Estimated by a model fitted to DFT

Q: What does estimated r2SCAN+rVV10 give for P-6m2 WC(11-20) on Pca21 HfO2(210) (remark: this method failed a lab check: work of separation)?
A: The work of separation is 2.47 J/m².

Q: What does estimated r2SCAN+rVV10 give for HgIn(11-20) on top of Nb2Se3(10-1)?
A: The work of separation is 0.65 J/m².

Q: What does estimated r2SCAN+rVV10 give for HfB2(10-11) on top of SrPd5(0001)?
A: The work of separation is 4.09 J/m².

Q: What does estimated r2SCAN+rVV10 give for Pm-3m NiAl(110) on Fm-3m CeO2(110) (remark: this method failed a lab check: work of separation)?
A: The work of separation is 1.32 J/m².